Machine-learning estimates, not calculations

## monoclinic HfO2 (P21/c), Be on Hf's site next to K on Hf's site
ML-estimated HSE06 results
remark: shallow levels aren't counted
transition level above valence band (+1/0): 0.88 eV